Calculated results with some random noise added

approximate HSE06 predicts that diffusing Ta interstitials carrying total charge +5 in monoclinic ZrO2 (remark: The lowest form's or the saddle's largest moves, in the smaller cell and then in HSE06, add up to over 0.8 Å, so HSE06's value is less sure) has a migration barrier (along [1 0 1]) of 1.73 eV. approximate r2SCAN predicts that interstitial nitrogen diffusion in LiTaO3 in R3c (rhombohedral, charge +3) has a migration barrier (within the (0 0 1) plane) of 0.91 eV. approximate r2SCAN gives interstitially diffusing Ag with charge +1 in HfZrO4 (ordered ferroelectric) a kinetic barrier to long-range diffusion (along [1 0 0]) of 1.09 eV. approximate r2SCAN predicts that P-site S with an adjacent P vacancy, q = +2 in zinc-blende InP (remark: The guest and the vacancy have formal charges of one sign, so they may repel, and be kept together only by the definition) has a migration enthalpy (in all three dimensions) of 2.63 eV.